Estimated by a model fitted to DFT

| compound | functional | remark | W_sep [J/m2] |
|---|---|---|---|
| MnGa(001) [P4/mmm]/MnIr(101) [P4/mmm] | estimated r2SCAN+rVV10 | - | 4.08 |
| Rh(111)/TiAl-terminated Ti3AlC(001) (antiperovskite structure) stack | estimated r2SCAN+rVV10 | this method has passed no lab check, and failed one on pairs that react | 4.83 |
| CsAu(110) [Pm-3m]/Cu2HgSiTe4(110) [I-42m] | estimated r2SCAN+rVV10 | - | 0.67 |
| Fm-3m CaF2(110) on P-43m Cu3NbS4(110) | estimated r2SCAN+rVV10 | - | 0.57 |
| Pnma BaBr2(100) on I4/mmm OsAl2(001) | estimated r2SCAN+rVV10 | - | 0.47 |
| ScNiBi(110) [F-43m]/Ca4P2O(001) [I4/mmm] | estimated r2SCAN+rVV10 | - | 0.96 |
| Re(0001)/W2B(101) (CuAl2 structure) stack | estimated r2SCAN+rVV10 | this method has passed no lab check, and failed one on pairs that react | 5.49 |
| Na(110) [Im-3m]/Th(110) [Fm-3m] | estimated r2SCAN+rVV10 | - | 0.89 |
| Pd(100) [Fm-3m]/Pt2Te3(0001) [R-3m] | estimated r2SCAN+rVV10 | - | 2.07 |
| BeO(0001)A [P6_3mc]/SmSI(0001) [R-3m] | estimated r2SCAN+rVV10 | - | 0.26 |
| NdZn(100) [Pm-3m]/Cu3Al(100) [Pmmn] | estimated r2SCAN+rVV10 | - | 2.43 |
| BiO2(111) [C2/c]/Cs2HgO2(101) [I4/mmm] | estimated r2SCAN+rVV10 | - | 0.49 |
| Bi(0001)/V2C(110) (ζ-Fe2N structure) stack | estimated r2SCAN+rVV10 | this method has passed no lab check, and failed one on pairs that react | 2.04 |
| P63/m Si3N4(10-10) on Pnnm OsP2(010) | estimated r2SCAN+rVV10 | - | 1.8 |
| Ni3Si(110) [Pm-3m]/MoO2(100) [P4_2/mnm] | estimated r2SCAN+rVV10 | - | 2.12 |
| Aea2 Si2CN4(100) on I-42d CuGaTe2(110) | estimated r2SCAN+rVV10 | - | 0.47 |